Estimates for ideal, clean interfaces

surrogate r2SCAN+rVV10 predicts that P4/mmm MnIr(110) with a Fm3̄m ScSb(100) overlayer has a work of separation (WoS) of 2.8 J/m². surrogate r2SCAN+rVV10 predicts that I4₁/amd YPO₄(110) with a R3̄ CaSnF₆(112̄0) overlayer has a work of separation (WoS) of 1.1 J/m².